Surrogate-model predictions

| Crystal | Symmetry | System | Theory | Remark | Result |
|---|---|---|---|---|---|
| zinc-blende GaAs | F-43m | P on Ga's site next to interstitial Fe | ML-HSE06 | shallow levels aren't counted | charge-state transition level (3+/2+) referenced to the VBM 0.03 eV |
| wurtzite ZnO | P63mc | P on Zn's site next to interstitial H | estimated HSE06 | shallow levels aren't counted | charge-state transition level (4+/2+) referenced to the VBM 1.18 eV |
| β-Ga2O3 | C2/m | O-site Si next to Ga-site Cu | estimated HSE06 | shallow levels aren't counted | charge-state transition level (5+/4+) referenced to the VBM 0.78 eV |
| bixbyite Sc2O3 | - | Mn interstitial defect next to O-site C | ML-estimated HSE06 | shallow levels aren't counted | charge-state transition level (-/2-) referenced to the VBM 5.16 eV |
| bixbyite In2O3 | Ia-3 | In-site Zn next to In-site Li | ML-HSE06 | shallow levels aren't counted | charge-state transition level (+/0) referenced to the VBM 0.65 eV |
| HfZrO4 | Pc | P on Hf's site next to interstitial C, an ordered alloy | surrogate HSE06 | shallow levels aren't counted | charge-state transition level (3+/+) referenced to the VBM 3.1 eV |
| C | Fd-3m | O on C's site next to Sr on C's site | estimated HSE06 | shallow levels aren't counted | charge-state transition level (-/2-) referenced to the VBM 3.99 eV |
| B1 MgO | - | vacant Mg site next to Mg-site Re | surrogate HSE06 | shallow levels aren't counted | charge-state transition level (+/0) referenced to the VBM 2.94 eV |
| 2H-MoS2 | - | Mo-site In next to S-site As | ML-HSE06 | shallow levels aren't counted | charge-state transition level (-/2-) referenced to the VBM 0.73 eV |
| tungstenite (WS2) | P63/mmc | O interstitial defect next to a vacant S site | ML-predicted HSE06 | shallow levels aren't counted | charge-state transition level (0/-) referenced to the VBM 1.13 eV |
| cuprite (Cu2O) | - | vanadium interstitial defect next to Cu-site La | surrogate HSE06 | shallow levels aren't counted | charge-state transition level (2+/+) referenced to the VBM 0.77 eV |
| α-quartz SiO2 | P3221 | O-site Te next to Si-site Mg | ML-HSE06 | shallow levels aren't counted | charge-state transition level (2+/+) referenced to the VBM 1.71 eV |
| InGaZnO4 | P2/m | K interstitial defect next to a Zn-on-Ga antisite, atomically ordered alloy | ML-HSE06 | shallow levels aren't counted | charge-state transition level (+/0) referenced to the VBM 0.2 eV |
| sapphire (Al2O3) | - | H interstitial defect next to Al-site Nb | ML-predicted HSE06 | shallow levels aren't counted | charge-state transition level (3+/2+) referenced to the VBM 3.37 eV |
| wurtzite BeO | P63mc | Be-site Zn next to Be-site Mo | ML-HSE06 | shallow levels aren't counted | charge-state transition level (3-/4-) referenced to the VBM 9.13 eV |
| CaF2 | Fm-3m | In on Ca's site next to a vacancy of F | ML-estimated HSE06 | shallow levels aren't counted | charge-state transition level (0/-) referenced to the VBM 8.47 eV |
| β-Si3N4 | P63/m | Be on Si's site next to a vacancy of Si | ML-HSE06 | shallow levels aren't counted | charge-state transition level (5-/6-) referenced to the VBM 4.27 eV |
| monoclinic ZrO2 | - | vanadium interstitial defect next to O-site Cl | ML-predicted HSE06 | shallow levels aren't counted | charge-state transition level (2+/+) referenced to the VBM 3.81 eV |
| polar orthorhombic HfO2 | Pca21 | K interstitial defect next to O-site S | ML-HSE06 | shallow levels aren't counted | charge-state transition level (+/-) referenced to the VBM 5.49 eV |
| 2H-WSe2 | - | Mn interstitial defect next to a Cl interstitial defect | estimated HSE06 | shallow levels aren't counted | charge-state transition level (3+/2+) referenced to the VBM 0.13 eV |
| h-BN | P63/mmc | B-site Ni next to B-site Al | ML-predicted HSE06 | shallow levels aren't counted | charge-state transition level (-/2-) referenced to the VBM 4.42 eV |
| anatase TiO2 | - | Ti-site P next to Ti-site Ag | surrogate HSE06 | shallow levels aren't counted | charge-state transition level (+/0) referenced to the VBM 1.07 eV |
| zincblende ZnSe | - | K interstitial defect next to Zn-site P | ML-predicted HSE06 | shallow levels aren't counted | charge-state transition level (2+/0) referenced to the VBM 1.3 eV |
| 4H-SiC | - | C-site S next to C-site F | surrogate HSE06 | shallow levels aren't counted | charge-state transition level (0/-) referenced to the VBM 3.08 eV |
| HfSiO4 | I41/amd | Si-site Fe next to Si-site Cu | ML-estimated HSE06 | shallow levels aren't counted | charge-state transition level (-/2-) referenced to the VBM 2.09 eV |
| wurtzite AlN | - | Ni interstitial defect next to a N self-interstitial | estimated HSE06 | shallow levels aren't counted | charge-state transition level (-/3-) referenced to the VBM 4.99 eV |
| rutile GeO2 | - | C interstitial defect next to Ge-site B | ML-estimated HSE06 | shallow levels aren't counted | charge-state transition level (+/0) referenced to the VBM 3 eV |
| cubic BAs | F-43m | B-site Y next to B-site Sc | surrogate HSE06 | shallow levels aren't counted | charge-state transition level (+/0) referenced to the VBM 0.03 eV |
| wurtzite GaN | - | Li interstitial defect next to a Be interstitial defect | ML-predicted HSE06 | shallow levels aren't counted | charge-state transition level (3+/+) referenced to the VBM 2.88 eV |
| zincblende InP | - | In-site Si next to In-site As | ML-predicted HSE06 | shallow levels aren't counted | charge-state transition level (3+/2+) referenced to the VBM 0.31 eV |